Machine-learning estimates, not calculations

Calculations on Im-3m Cr(110) on P-4m2 HgCdTe2(100) [zincblende (110)] with ML-estimated r2SCAN+rVV10 (remark: this method failed a lab check: work of separation) yield an ideal work of separation (W_sep) of 2 J/m².
With ML-estimated r2SCAN+rVV10, we obtain for L21 Co2FeAl(100) deposited on L10 NbIr(100) an ideal work of separation (W_sep) of 5 J/m².
Calculations on tetragonal thulium oxyiodide (001) deposited on orthorhombic Rb2Se3(010) with ML-estimated r2SCAN+rVV10 yield an ideal work of separation (W_sep) of 0.3 J/m².
Calculations on Ibam V6Si5(010) on I4/mmm In(001) with ML-estimated r2SCAN+rVV10 yield an ideal work of separation (W_sep) of 2.2 J/m².
With ML-estimated r2SCAN+rVV10, we obtain for CrB-type nickel monoboride (111) deposited on hexagonal niobium nitride (10-10) an ideal work of separation (W_sep) of 2 J/m².
With ML-estimated r2SCAN+rVV10, we obtain for hexagonal Y5Ge3(10-10) deposited on cubic yttrium antimonide (100) an ideal work of separation (W_sep) of 1.5 J/m².
With ML-estimated r2SCAN+rVV10, we obtain for Pnma CuSbS2(001) on P63mc ZnS(10-10) [4H polytype] an ideal work of separation (W_sep) of 0.6 J/m².
With ML-estimated r2SCAN+rVV10, we obtain for P63/mmc Mo2GaC(0001) on I-42d SiO2(001) (remark: this method failed a lab check: work of separation) an ideal work of separation (W_sep) of 2.5 J/m².